| formula | space group | method | bulk elastic modulus [GPa] |
|---|---|---|---|
| YAgIn | No. 194 | ML-r²SCAN | 73 |
| Sc2ZrP3 | No. 62 | ML-r²SCAN | 116 |
| Al3GaAsSe2 | No. 166 | ML-r2SCAN+rVV10 | 36 |
| LaCo2SnSb | No. 160 | ML-r²SCAN | 83 |